Surrogate-model predictions

formula	theory	remark	separation work [J/m²]
cubic Mo₃Si(111) on top of orthorhombic Mo₂C(101)	ML-estimated r2SCAN+rVV10	-	5.08
cubic LaPt₂(111) on top of tetragonal PbTiO₃(100)	ML-estimated r2SCAN+rVV10	this method failed a lab check: work of separation	2.59